Estimated by a model fitted to DFT

According to estimated r2SCAN+rVV10, a Sb2AsS2(20-1)/La2TiO5(001) stack has an ideal work of separation of 0.7 J m⁻².